Surrogate-model predictions

Crystal & Functional & Remark & Work of separation [J/m²] \\
\hline
film of orthorhombic ZrSi$_2$(021) on orthorhombic Sr$_2$Ge(100) & surrogate r²SCAN+rVV10 & this method failed a lab check: work of separation & 1.1 \\
Pnnm CaBr2(110) on R-3c Al2O3(11-23) & surrogate r²SCAN+rVV10 & - & 0.9 \\
film of orthorhombic LaScO$_3$(001) on cubic BaO(100) & surrogate r²SCAN+rVV10 & - & 0.7 \\
Fd-3m LaNi2(111) on P21/m HfSe3(001) & surrogate r²SCAN+rVV10 & this method failed a lab check: work of separation & 1.7 \\
film of orthorhombic Cu$_2$GeTe$_3$(101) on cubic Rh(111) & surrogate r²SCAN+rVV10 & - & 2.4 \\
AgMg(110) deposited on orthorhombic perovskite-structured LaInO$_3$(010) & surrogate r²SCAN+rVV10 & this method failed a lab check: a work of adhesion's change between two substrates & 2.6 \\
film of tetragonal NbP(001) on orthorhombic Sc$_2$Te$_3$(001) & surrogate r²SCAN+rVV10 & this method failed a lab check: work of separation & 1.9 \\
film of cubic LaRu$_2$(111) on rhombohedral B$_{13}$C$_2$(01$\bar{1}$5) & surrogate r²SCAN+rVV10 & - & 3.2 \\
Pm-3n Cr3Si(110) on Pm-3n W(110) & surrogate r²SCAN+rVV10 & - & 6.1 \\
film of cubic PtIn$_2$(111) on tetragonal Th$_2$N$_2$Te(101) & surrogate r²SCAN+rVV10 & this method failed a lab check: work of separation & 1 \\
film of cubic Au(100) on cubic ZnTe(110) & surrogate r²SCAN+rVV10 & this method failed a lab check: work of separation & 1.1 \\
film of cubic Ac(110) on tetragonal Sn(110) & surrogate r²SCAN+rVV10 & - & 2.2 \\
film of orthorhombic CuSe$_2$(010) on orthorhombic SrV$_2$O$_6$(001) & surrogate r²SCAN+rVV10 & this method failed a lab check: work of separation & 0.4 \\
Cmc21 MoP2(010) on P21/c Ba3P14(010) & surrogate r²SCAN+rVV10 & this method failed a lab check: work of separation & 0.8 \\
film of cubic ScNi$_2$(111) on hexagonal VB$_2$(10$\bar{1}$2) & surrogate r²SCAN+rVV10 & - & 4.4 \\
film of tetragonal HfH$_2$(112) on tetragonal ZnF$_2$(100) & surrogate r²SCAN+rVV10 & this method failed a lab check: work of separation & 1.9 \\